Output of a DFT surrogate for possibly hypothetical materials.

[ML-r²SCAN] amorphous FeZrHfB alloy (atomic ratio Fe:Zr:Hf:B = 68:9:5:18) (remark: a learned potential made the glass): density (d) = 7.85 g/cm^3
[ML-r2SCAN+rVV10] a-SiTeS (atomic ratio Si:Te:S = 36:40:24) (remark: a learned potential made the glass): density (d) = 3.47 g/cm^3
[ML-r2SCAN+rVV10] amorphous Sn40Hf24Fe20Si16 oxide (remark: a learned potential made the glass): density (d) = 6.37 g/cm^3
[ML-r²SCAN] amorphous Fe47B42Ir11 (remark: a learned potential made the glass): density (d) = 8.88 g/cm^3